Neural-network predictions for materials that may not exist.

Calculations on monoclinic PSi2Te3Y6 (space group C2/m) with ML-r²SCAN+rVV10 yield a heat of formation of -1.49 eV/atom.

With an ML model of a dielectric-dependent hybrid with spin–orbit coupling, we obtain for the LaAlO3/NaSbO3 heterojunction (substrate: LaAl0.75Lu0.25O3(001)) (remark: this method failed a lab check) an E_c(NaSbO3) - E_c(LaAlO3) of -2.71 eV.

With ML-r²SCAN, we obtain for La2Ir2Ga3 (space group C2/m) a bulk modulus B_0 of 104 GPa.

With ML-r²SCAN, we obtain for Ni-doped Ti at 450 K a free energy change per solute atom on segregation from the bulk to grain boundaries of -0.63 eV.

Calculations on tetragonal Ba3GaSr (space group P42/mnm) with ML-r²SCAN yield a predicted band gap E_g of 0.00 eV.

With ML-HSE, we obtain for Bi2SbTe3 (space group P-3m1) a predicted band gap E_g of 0.03 eV.

Calculations on a dilute Ga solute in Sc (space group P6/mmm) with ML-r²SCAN yield a solution energy referenced to the solute's elemental chemical potential of -1.28 eV.

Calculations on the WSi2(001) (I4/mmm)/HfO2(001) (P42/nmc) interface with ML-r²SCAN+rVV10 (remark: this method failed a lab check) yield a work per unit area to separate the interface into two free surfaces of 1.76 J/m2.

With ML-r²SCAN+rVV10 with HSE06 band edges, we obtain for SrS2(112) (I4/mcm) deposited on TlTaO4(11-1) (P2/c) an E_v(SrS2) - E_v(TlTaO4) of 2.69 eV.

With ML-r²SCAN+rVV10 with HSE06 band edges, we obtain for an In(101)/La-terminated La2SiO5(010) stack an n-type Schottky barrier height of 2.13 eV.

Calculations on La2RhRuO8 (space group P-1) with ML-r²SCAN yield a mean linear CTE at 300 K of 6.4 ×10⁻⁶ K⁻¹.

Calculations on the NaF(100) (Fm-3m)/ZrN(100) (Fm-3m) interface with ML-r²SCAN+rVV10 (remark: this method failed a lab check) yield a work per unit area to separate the interface into two free surfaces of 0.64 J/m2.